Estimates from a network trained on simulations (not simulated directly)

Compound	Symmetry	Functional	Longitudinal elastic wave velocity (vl) [km/s]
Rb2NaV2CrF14	Fm-3m	ML-r²SCAN+U	4.44
La₃Si₅	Fdd2	ML-DFT (r2SCAN)	5.36
SnMg₂Ca₆Sb₅	I-4	ML-DFT (r2SCAN)	4.14
PtAuFeV	Pmmm	ML-DFT (r2SCAN)	4.46